Estimated by a model fitted to DFT

ML-estimated r2SCAN+rVV10 run on PtCoO2(0001)/AlAsO4(01-12) interface (remark: this method failed a lab check: work of separation) finished: W_sep = 2.98 J/m2